Crystal  Space group  System  Functional  Remark  Result
AlSb (001) with a HfZn2 overlayer  -  -  ML-r2SCAN with HSE06 band edges  this method failed a lab check  electron barrier 0.95 eV
hexagonal Al2O4Sr  P6_3  Mn interstitial defect  an ML model of the study of a defect (r2SCAN, against HSE06's band edges)  further charges may be stable  defect's formation energy in mid-gap, under the growth that favours it 0.92 eV
NaTh2Zr6(11-20)  R-3m  -  ML-r²SCAN  -  work function 3.36 eV
Br2Cl5Cs3Mn2  C2/m  -  ML-r2SCAN+U+rVV10  -  mean electron mass 1.97 m_e
AuRb2S4Sb(010)  Pbcm  -  ML-r2SCAN+rVV10  -  surface energy 0.27 J/m2
BaO6Ta2  P-31m  -  ML-HSE  -  predicted band gap 5.96 eV
RhAl gate electrode on amorphous ZrO2  -  -  ML-r²SCAN  a learned potential made the glass; this method failed a lab check  effective work function 4.08 eV
monolayer PdS2 on Bi(0001)  -  -  ML-r2SCAN+rVV10  -  unrelaxed work of separation 0.35 J/m²
I-42d CuGaS2(103) on Pnma BaCu2S2(001)  -  -  ML-r2SCAN+rVV10  this method failed a lab check  work of separation 1.41 J/m²
amorphous Ta51Hf29Zn20 oxide  -  -  ML-r2SCAN+rVV10  a learned potential made the glass  density 8.05 g/cm³
amorphous (In2O3)0.527(BaO)0.382(WO3)0.092  -  -  ML-r²SCAN  a learned potential made the glass  static dielectric constant 15.8
Y2TaC3  C2/m  -  ML-r²SCAN  -  plasma frequency 4.06 eV
Ga2GeP4Zn  I-42m  -  ML-r²SCAN  -  electronic permittivity by r2SCAN 9.8
CaMnO6SrV  I-42m  -  ML-r2SCAN+U  -  energy of formation -2.79 eV/atom
Al11CoLa  C2/m  -  ML-r²SCAN  -  plasma frequency 5.26 eV
NaF (100) on top of Bi2OS2 (001)  -  -  ML-r2SCAN+rVV10 with HSE06 band edges  -  valence offset (film less substrate) -3.52 eV
Ag (111)/Ti2O3 (0001)  -  -  ML-r2SCAN+rVV10  this method failed a lab check  work of separation 1.70 J/m²
Cd3HgTe4  I-42m  Cd–Hg antisite pair, charge: 0  ML-r2SCAN+rVV10  -  energy to exchange two nearby atoms 0.02 eV
BeGeSb2  I-42d  (110) surface  an ML model of the study of adsorption in HSE06+D4 (starting from r2SCAN's structures)  -  adsorption energy of H2O by HSE06+D4 -1.06 eV
Cd3GeP2S2  Cmme  -  ML-G0W0 with spin-orbit coupling  -  predicted band gap 1.73 eV
Cu2Pd3Sc2  C2/m  -  ML-r²SCAN  -  energy of formation -0.60 eV/atom
AgCs3F4  P4_2/mnm  -  ML-r2SCAN+rVV10  -  bulk modulus 31.0 GPa
hexagonal close-packed Mo  -  dilute Si impurity  ML-r²SCAN  -  heat of solution from its element -0.63 eV
Cs2TiTe3  C2/m  -  ML-r²SCAN  -  hole mass 1.51 m_e
Fm-3m NbN(100) on P63mc AlAs(0001)A, fit 3  -  -  ML-r2SCAN+rVV10 with HSE06 band edges  this method failed a lab check  electron barrier 1.15 eV
TiIn  Pm-3m  (110) surface  ML-DFT-LDA  -  surface energy 1.44 J/m2
Ca2Se6Sn3Sr(0001)  P-3m1  -  ML-r2SCAN+rVV10  -  surface energy 0.41 J/m2
AlCu2Sr2(01-18)  R-3m  -  ML-RPBE  -  adsorption energy of CO by RPBE -1.02 eV
AgAlO2  P6_322  -  ML-r²SCAN  -  mean electron mass 0.51 m_e
BaTiO3/PbHfO3 on SrTiO3(001)  -  -  an ML model of a dielectric-dependent hybrid with spin–orbit coupling  this method failed a lab check  hole barrier from the first layer into the second -0.50 eV
MgZn2Ga2CuSnIr6  C2  -  ML-r²SCAN  -  predicted band gap 0.00 eV
HfTa2Sb  P42/mmc  -  ML-r2SCAN+rVV10  -  plasma frequency 3.40 eV